ML-r2SCAN with HSE06 band edges gives LaB6 on InAlAs2(001) (remark: this method failed a lab check) an Ec − EF at the interface of 0.41 eV.

ML-r2SCAN with HSE06 band edges predicts that ZrPd3 on a silicon(110) substrate, with Bi segregation (remark: this method failed a lab check) has an Ec − EF at the interface of 0.45 eV.